According to ML-r2SCAN with HSE06 band edges, the HfNi₂Ga/InAlAs₂(001) metal-semiconductor junction (remark: this method failed a lab check) has an n-type Schottky barrier of 0.45 eV.